# Predictions of a model fitted to DFT for known or invented materials

InAlAs2 (110) with a LaSi2 overlayer by ML-r2SCAN -> specific interfacial energy -0.11 J m-2
YB12 on Cd2SeTe(001) by ML-r2SCAN -> specific interfacial energy 1.52 J m-2
Cd2SeTe (001) with a LaOs2 overlayer by ML-r2SCAN -> specific interfacial energy -1.21 J m-2
GaN (000-1) with a LaGe overlayer by ML-r2SCAN -> specific interfacial energy 0.95 J m-2